Surrogate-model predictions

| Crystal | Space group | System | Theory | Remark | Distance of the +1/-1 level below the conduction band [eV] |
|---|---|---|---|---|---|
| monoclinic HfO2 | P21/c | complex of one I atom in place of a host O atom and the Ca-on-Hf substitution at nearest-neighbour separation | ML-estimated HSE06 | shallow levels aren't counted | 3.9 |